Machine-learning estimates, not calculations

estimated HSE06 gives a pair made of a Si atom occupying an O lattice site and a Na atom occupying a Ga lattice site in monoclinic InGaZnO4 (P2/m) (ordered alloy structure) (remark: shallow levels aren't counted) a (4+/2+) level relative to the valence band maximum of 1.4 eV.

estimated HSE06 gives Ta migration by the vacancy mechanism in CaF2 (Fm-3m) (fluorite-type, on Ca's site, paired with a vacancy of Ca, charge +1) a migration barrier of 3.15 eV.

ML-estimated HSE06 gives a pair made of the C interstitial and a Nb atom occupying an In lattice site in c-In2O3 (remark: shallow levels aren't counted) a (+/0) level relative to the valence band maximum of 2.59 eV.

ML-HSE06 gives a pair made of a N atom occupying an O lattice site and an In atom occupying a La lattice site in rhombohedral LaAlO3 an E_bind (positive means attraction) for In(La)^{0} + N(O)^{-} ⇌ (In(La)-N(O))^{-} of 0.23 eV.

ML-predicted HSE06 gives a pair made of a Cl atom occupying an O lattice site and a Ca atom occupying a Si lattice site in sinoite (Si2N2O) (remark: shallow levels aren't counted) a (+/0) level relative to the valence band maximum of 1.22 eV.

ML-HSE06 gives As on O's site next to Y on Sn's site in alpha-SnO (P4/nmm) an E_bind (positive means attraction) for neutral pair from neutral constituents of 0.95 eV.

estimated r²SCAN gives Cr migration by the interstitial mechanism in GaN (P63mc) (wurtzite, charge 0) a migration barrier of 1.69 eV.

ML-estimated HSE06 gives a pair made of a Ti atom occupying an In lattice site and a S atom occupying an As lattice site in CuAu-type In0.5Ga0.5As (ordered alloy structure) an E_bind (positive means attraction) for neutral pair from neutral constituents of -0.26 eV.

surrogate HSE06 predicts that a pair made of the Li interstitial and a Na atom occupying a Hf lattice site in monoclinic HfO2 (remark: shallow levels aren't counted) has a (+/0) level relative to the valence band maximum of 0.56 eV.

ML-estimated r²SCAN predicts that Lu migration by the vacancy mechanism in GaAs (F-43m) (zinc-blende, on Ga's site, paired with a vacancy of Ga, charge -3) has a migration barrier of 2.22 eV.

ML-HSE06 predicts that a pair made of a Zn atom occupying a Ti lattice site and a Zn atom occupying a Ti lattice site in rutile (TiO2) has an E_bind (positive means attraction) for Zn(Ti)^{2-} + Zn(Ti)^{2-} ⇌ (Zn(Ti)-Zn(Ti))^{4-} of -0.2 eV.

ML-estimated r²SCAN gives V(Si)-mediated K(Si) diffusion in cubic SiC (F-43m) (3C, -1 charge state) a migration barrier of 4.29 eV.

ML-HSE06 gives As on O's site next to Ga on O's site in θ-Al2O3 (C2/m) an E_bind (positive means attraction) for As(O)^{+} + Ga(O)^{+} ⇌ (As(O)-Ga(O))^{2+} of 3.08 eV.

surrogate HSE06 gives a pair made of the Co interstitial and a Zn atom occupying a La lattice site in A-type La2O3 an E_bind (positive means attraction) for Zn(La)^{-} + Co(i)^{0} ⇌ (Zn(La)-Co(i))^{-} of 0.82 eV.

ML-predicted HSE06 gives a pair made of the K interstitial and a Na atom occupying a Cd lattice site in zinc-blende CdTe an E_bind (positive means attraction) for Na(Cd)^{-} + K(i)^{+} ⇌ (Na(Cd)-K(i))^{0} of 0.47 eV.

ML-HSE06 gives a pair made of the Mn interstitial and the Co interstitial in monoclinic ordered Hf0.5Zr0.5O2 (Pc) (ordered alloy structure) (remark: shallow levels aren't counted) a (3+/2+) level relative to the valence band maximum of 2.49 eV.